Properties predicted by machine learning for known or invented materials.

With ML-r²SCAN, we obtain for intermetallic YFe4W2(001) (space group P42/mnm) a work function of 3.45 eV.